Learned estimates of DFT results:

Calculations on Zr2Rh2GePd (No. 99) with ML-r2SCAN yield an optical dielectric constant (imaginary part, 633 nm) of 17.2.
With ML-r2SCAN, we obtain for Al3PdSr2 (No. 194) an optical dielectric constant (imaginary part, 633 nm) of 17.8.
With ML-r2SCAN, we obtain for Au2TiTa (No. 12) an optical dielectric constant (imaginary part, 633 nm) of 22.2.
Calculations on Pt2Pd2Hf (No. 59) with ML-r2SCAN yield an optical dielectric constant (imaginary part, 633 nm) of 22.2.
With ML-r2SCAN, we obtain for NdLaS2 (No. 166) an optical dielectric constant (imaginary part, 633 nm) of 2.3.
With ML-r2SCAN, we obtain for Mg3Au2Pd9 (Pbcn) an optical dielectric constant (imaginary part, 633 nm) of 18.4.
Calculations on FeCrMnGa (F-43m) with ML-r2SCAN yield an optical dielectric constant (imaginary part, 633 nm) of 18.9.
Calculations on CuPtTe4 (P2/m) with ML-r2SCAN yield an optical dielectric constant (imaginary part, 633 nm) of 22.3.
Calculations on TiMnCu4Ga2 (P4/mmm) with ML-r2SCAN yield an optical dielectric constant (imaginary part, 633 nm) of 17.2.
Calculations on Ga8Y (No. 139) with ML-r2SCAN yield an optical dielectric constant (imaginary part, 633 nm) of 32.6.
Calculations on PdRhP (No. 62) with ML-r2SCAN yield an optical dielectric constant (imaginary part, 633 nm) of 20.9.
Calculations on Ni4Rh15Ge (P4/mmm) with ML-r2SCAN yield an optical dielectric constant (imaginary part, 633 nm) of 31.5.
With ML-r2SCAN, we obtain for high-temperature Ir2LaSi2 an optical dielectric constant (imaginary part, 633 nm) of 15.2.
Calculations on FeMo6Ir10Pt2 (C2/m) with ML-r²SCAN+rVV10 yield an optical dielectric constant (imaginary part, 633 nm) of 41.4.
With ML-r2SCAN, we obtain for Pd3MgPt2Sb4 (No. 115) an optical dielectric constant (imaginary part, 633 nm) of 12.7.
Calculations on Al2SrBa (No. 6) with ML-r²SCAN+rVV10 yield an optical dielectric constant (imaginary part, 633 nm) of 12.6.
Calculations on Ga6PdY2 (No. 38) with ML-r2SCAN yield an optical dielectric constant (imaginary part, 633 nm) of 26.2.
Calculations on Rh3RuCo4La2Ca6 (No. 189) with ML-r2SCAN yield an optical dielectric constant (imaginary part, 633 nm) of 20.6.
Calculations on GaSr2Cl (No. 11) with ML-r²SCAN+rVV10 yield an optical dielectric constant (imaginary part, 633 nm) of 11.5.
Calculations on La6Si4Sn2Ge8Os (No. 5) with ML-r2SCAN yield an optical dielectric constant (imaginary part, 633 nm) of 22.8.
Calculations on IrNi3Ta2 (No. 194) with ML-r2SCAN yield an optical dielectric constant (imaginary part, 633 nm) of 28.9.
With ML-r2SCAN, we obtain for B2CdCo3 (No. 65) an optical dielectric constant (imaginary part, 633 nm) of 20.7.
Calculations on Cu9Ca2Dy (No. 194) with ML-r2SCAN yield an optical dielectric constant (imaginary part, 633 nm) of 8.9.
With ML-r2SCAN, we obtain for Ir2Zn5Si (Immm) an optical dielectric constant (imaginary part, 633 nm) of 15.2.
Calculations on Bi4Ti3La (No. 69) with ML-r2SCAN yield an optical dielectric constant (imaginary part, 633 nm) of 21.6.
Calculations on La7TcGe8Au8 (No. 139) with ML-r2SCAN yield an optical dielectric constant (imaginary part, 633 nm) of 17.9.
Calculations on Ga2PdSc5 (No. 140) with ML-r2SCAN yield an optical dielectric constant (imaginary part, 633 nm) of 12.0.
With ML-r²SCAN+rVV10, we obtain for Hg4GaIn7Er4 (No. 5) an optical dielectric constant (imaginary part, 633 nm) of 26.1.
With ML-r2SCAN, we obtain for PtTi6C4 (No. 139) an optical dielectric constant (imaginary part, 633 nm) of 16.7.
With ML-r2SCAN, we obtain for Cr10Ir4PtRhW4 (P3m1) an optical dielectric constant (imaginary part, 633 nm) of 34.5.
With ML-r2SCAN, we obtain for Ni4TaB2 (No. 65) an optical dielectric constant (imaginary part, 633 nm) of 21.2.
Calculations on NbHfN (No. 12) with ML-r2SCAN yield an optical dielectric constant (imaginary part, 633 nm) of 20.1.